Machine-learning estimates, not calculations

Formula  Method  Remark  Work of separation [J m⁻²]
P6₃/mmc LiO(101̄0) covered by Cmcm TaB(010)  ML-predicted r2SCAN+rVV10  this method failed a lab check: work of separation  5.62
I4/mmm In(110) covered by P6₂22 TaGe₂(101̄1)  ML-predicted r2SCAN+rVV10  -  1.67